Estimated by a model fitted to DFT

- P4/mmm NbRu(111) on P6322 Ni3N(11-21): surrogate r²SCAN+rVV10 work of separation 4.34 J m-2
- tetragonal YSi2(101)/YI3(0001) junction: surrogate r²SCAN+rVV10 (remark: this method failed a lab check: work of separation) work of separation 0.47 J m-2
- SrAgP(10-10)/InN(10-10) junction: surrogate r²SCAN+rVV10 work of separation 0.91 J m-2
- TmTl(110)/body-centered cubic W(110) junction: surrogate r²SCAN+rVV10 work of separation 3.18 J m-2
- Mo3B2(110)/Ag5SbS4(010) junction: surrogate r²SCAN+rVV10 (remark: this method failed a lab check: work of separation) work of separation 3.17 J m-2
- P-3m1 TiSe2(0001) on Fd-3m ScNi2(111): surrogate r²SCAN+rVV10 work of separation 2.17 J m-2
- rhombohedral Al2O3(11-23)/GdTaO4(010) junction: surrogate r²SCAN+rVV10 work of separation 1.41 J m-2
- P4132 Mo3Al2C(100) on Fm-3m NdSb(100): surrogate r²SCAN+rVV10 work of separation 2.13 J m-2
- rock-salt NbN(100)/Sm2O2Se(01-11) junction: surrogate r²SCAN+rVV10 (remark: this method failed a lab check: work of separation) work of separation 1.46 J m-2
- Ti3Se4(10-10)/BaTiF6(01-12) junction: surrogate r²SCAN+rVV10 (remark: this method failed a lab check: work of separation) work of separation 0.91 J m-2
- Ni3P(110)/TmAu(110) junction: surrogate r²SCAN+rVV10 work of separation 2.85 J m-2
- RbLuO2(0001)/GaGeTe(0001) junction: surrogate r²SCAN+rVV10 work of separation 0.23 J m-2
- P63/mmc LiO(0001) on R-3m B6As(01-12): surrogate r²SCAN+rVV10 work of separation 1.25 J m-2
- Pb(111)/Cu3Au(111) junction: surrogate r²SCAN+rVV10 work of separation 1.82 J m-2
- WB(001)/Rb2O(111) junction: surrogate r²SCAN+rVV10 (remark: this method failed a lab check: work of separation) work of separation 0.63 J m-2
- YPtSb(110)/MnF2(100) junction: surrogate r²SCAN+rVV10 work of separation 1.4 J m-2
- TiSi2(001) [Fddd]/BaSnF6(11-20) junction: surrogate r²SCAN+rVV10 (remark: this method failed a lab check: work of separation) work of separation 0.69 J m-2
- In2O3(11−20) (corundum structure) covered by RuAl(110): surrogate r²SCAN+rVV10 (remark: this method failed a lab check: a work of adhesion's change between two substrates) work of separation 2.51 J m-2
- LaAsTe(001)/AlAs(100) junction: surrogate r²SCAN+rVV10 work of separation 1.16 J m-2
- Ta2Ni(110)/LiCl(100) junction: surrogate r²SCAN+rVV10 (remark: this method failed a lab check: work of separation) work of separation 0.88 J m-2
- Bi2Ir2O7(111)/SnS2(0001) junction: surrogate r²SCAN+rVV10 (remark: this method failed a lab check: work of separation) work of separation 1.03 J m-2
- ScB2(10-11)/SrPd2(110) junction: surrogate r²SCAN+rVV10 work of separation 2.72 J m-2
- BN(0001) (layered boron nitride structure) covered by Tl(0001): surrogate r²SCAN+rVV10 (remark: this method failed its lab check) work of separation 0.36 J m-2
- I41/amd Sn(100) on Fm-3m Au(110): surrogate r²SCAN+rVV10 work of separation 1.86 J m-2